ML estimates (not calculations)

ML-HSE06 hybrid DFT gives C16H18Br2N4 [P-1] an estimated least direct gap of 4.1 eV.